tetragonal Au1 Ca1 La1 Zn1 (P4mm, #99); ML-r2SCAN; imaginary part of the dielectric constant at a wavelength of 633 nm: 13.0